Surrogate-model predictions

## SiC in F-43m, Zr hopping via vacancies, 3C, on Si's site, paired with a vacancy of Si, charge +2
surrogate HSE06 results
migration barrier: 6.29 eV